RbCd2PaBr6 (Cm) / ML-r2SCAN+rVV10 / estimated direct gap Eg,dir with spin-orbit coupling included: 0.64 eV
Na2LiBr3 (Immm) / ML-HSE06 / estimated direct gap Eg,dir with spin-orbit coupling included: 5.46 eV
BaSeO3 (Cm) / ML-HSE06 / estimated direct gap Eg,dir with spin-orbit coupling included: 5.36 eV
Y2Mg4Fe3As3O18 (P213) / ML-HSE06 / estimated direct gap Eg,dir with spin-orbit coupling included: 2.40 eV
InSiTe2N (P-43m) / ML-GW (G0W0@r2SCAN) / estimated direct gap Eg,dir with spin-orbit coupling included: 1.39 eV
Cs2KAlCl6 (Fm-3m) / ML-HSE06 / estimated direct gap Eg,dir with spin-orbit coupling included: 6.22 eV
Tl2RaS2 (R-3m) / ML-r2SCAN+rVV10 / estimated direct gap Eg,dir with spin-orbit coupling included: 1.80 eV
ZrF4 (P42/m) / ML-r²SCAN / estimated direct gap Eg,dir with spin-orbit coupling included: 6.01 eV